A fitted model's guesses for real and hypothetical materials.

Task: estimate the ML-r²SCAN and r²SCAN+rVV10 result for tetragonal YBaS₂F [P4/mmm].
Answer: ε(0) 26